According to ML-r²SCAN, CuGaLi4O [No. 129] has a states at the Fermi level of 0.189 per eV per atom.
At the ML-r²SCAN level, Cu2PTeSe2 [Cmc21] shows an interband ε2 (1 eV) of 5.9.
According to ML-r2SCAN+rVV10, CaO2Pd [No. 12] has a density of 5.67 g/cm³.
According to ML-r2SCAN shifted to the HSE06 gap + SOC, AgBeCl4Cs [No. 11] has an efficiency of an ideal solar cell 0.5 μm thick by direct absorption of 0.0 %.
According to ML-r²SCAN, N8Si5Sr2 [No. 31] has a total infrared intensity of 17526 km/mol.
At the ML-GW (G0W0@HSE06) level, AsCuGa2Se2 [No. 119] shows a predicted least direct gap of 0.92 eV.
According to ML-r2SCAN+rVV10 with HSE06 band edges, a film of Xe(100) on InGaO3(11-20) has a conduction offset (film less substrate) of 2.56 eV.
At the ML-r²SCAN level, the (10-11) surface of AlNaO2 [No. 194] shows a predicted gap at face of 3.55 eV.
According to ML-r²SCAN, AlIrZr4 [No. 97] has a rms Fermi velocity of 2.70 ×10⁵ m/s.
At the ML-r²SCAN level, Cl2GdI [No. 11] shows a hole density of states mass of 2.25 m_e.
According to ML-r²SCAN, K3In2RhO6 [P-1] has an elastic constant (C12) of 69 GPa.
According to ML-r²SCAN, B2Cr5Ge [No. 140] has a reflectance (650 nm) of 52.8 %.
According to ML-r2SCAN+U, S3VY [No. 15] has a predicted least direct gap slope with log volume of 0.96 eV.
According to ML-r²SCAN, CNbScV [No. 164] has an elastic constant (C44) of 34.0 GPa.
According to ML-r2SCAN shifted to the HSE06 gap, GaLi5S4 [No. 11] has a refractive index at long wavelengths of 2.07.
According to ML-r2SCAN+U, Cl6FLi4Mn [No. 119] has an electron mass (in the ab plane) of 1.24 m_e.